| Crystal | Symmetry | Functional | Shear modulus [GPa] |
|---|---|---|---|
| MgZn4TeSe4 | P1 | ML-r²SCAN+rVV10 | 25.2 |
| triclinic BaCu$_4$Au$_2$ intermetallic | P1, No. 1 | ML-r²SCAN | 23.7 |